Machine-learning estimates for possibly hypothetical materials (not calculations).

Task: estimate the ML-r²SCAN+U result for a neutral Sr vacancy in SrLaFeMoO6 (Pc) (Sr-rich).
Answer: formation energy E<sub>f</sub> 5.4 eV